Compound, Space group, Case, Theory, Result
(103) Ca5Ni2P surface, "I4/mcm, No. 140", -, ML-RPBE, adsorption energy of atomic nitrogen at the GGA-RPBE level -0.91 eV
Y8InNi3SnRh3, P3m1, (11-20) surface, ML-RPBE, adsorption energy of atomic nitrogen at the GGA-RPBE level -1.35 eV
(100) Sc3Ni6O2 surface, "Im-3m, No. 229", -, an ML model of the study of adsorption in HSE06 (starting from r²SCAN's structures), adsorption energy E_ads of H2O calculated with the HSE06 hybrid functional -0.96 eV
Sc2Ru3Al2, C2/m, (100) surface, ML-r²SCAN, r2SCAN-calculated oxygen adsorption energy ΔE_O -2.15 eV
(101) Na2HfS3 surface, "C2/c, No. 15", -, ML-RPBE, adsorption energy of atomic hydrogen at the GGA-RPBE level 1.15 eV
(112) TiZr2Si surface, "I-4m2, No. 119", -, an ML model of the study of adsorption in HSE06 (starting from r²SCAN's structures), energy of oxygen adsorption with the Heyd–Scuseria–Ernzerhof (HSE06) functional -3.36 eV
Lu2ReB6, Pbam, (101) surface, ML-r²SCAN, DFT-r2SCAN H2O adsorption energy -1.21 eV
(001) Ni13Al2Te5 surface, "I4/m, No. 87", -, ML-RPBE, adsorption energy of atomic hydrogen at the GGA-RPBE level -0.12 eV
(210) Ga3B2N5 surface, "F-43m, No. 216", -, an ML model of the study of adsorption in HSE06 (starting from r²SCAN's structures), adsorption energy E_ads of CO calculated with the HSE06 hybrid functional -1.19 eV
(010) Fe5In surface, "Cmmm, No. 65", -, ML-RPBE, adsorption energy of atomic carbon at the GGA-RPBE level 1.14 eV
(0001) VMnCo4Ge2 surface, "R-3m, No. 166", -, ML-RPBE, adsorption energy of atomic hydrogen at the GGA-RPBE level -0.43 eV
LaRhAs2, Cmcm, (130) surface, an ML model of the study of adsorption in HSE06 (starting from r²SCAN+rVV10's structures), energy of hydrogen adsorption with the Heyd–Scuseria–Ernzerhof (HSE06) functional -0.22 eV
(110) Zr2IrAu3 surface, "P4mm, No. 99", -, an ML model of the study of adsorption in HSE06 (starting from r²SCAN's structures), adsorption energy E_ads of H2O calculated with the HSE06 hybrid functional -0.92 eV
(110) magnesium telluride surface, "F-43m, No. 216", -, ML-RPBE, adsorption energy of atomic hydrogen at the GGA-RPBE level 1.71 eV
(010) ScPdGa2 surface, "Cmcm, No. 63", -, ML-RPBE, adsorption energy of atomic carbon at the GGA-RPBE level 2.31 eV
(017) Au6Zn5 surface, "Immm, No. 71", -, an ML model of the study of adsorption in HSE06+D4 (starting from r²SCAN's structures), O adsorption energy (HSE06+D4) 0.88 eV